compound & theory & remark & result \\
\hline
amorphous silicon lanthanum titanium calcium oxide (Si$_{0.51}$La$_{0.26}$Ti$_{0.18}$Ca$_{0.05}$O$_{1.82}$) & ML-DFT (r2SCAN) & a learned potential made the glass & static relative permittivity 12.0 \\
a-SiO$_{2}$/(Mg,V)O$_{x}$/a-HfO$_{2}$ (interlayer with Mg:V = 50:50 and 3.6×10¹⁴ cations cm⁻²) & ML-DFT (r2SCAN) & a learned potential made the glass; this method failed a lab check; the HfO2 is largely crystalline & ΔV$_{th}$ -0.202 V \\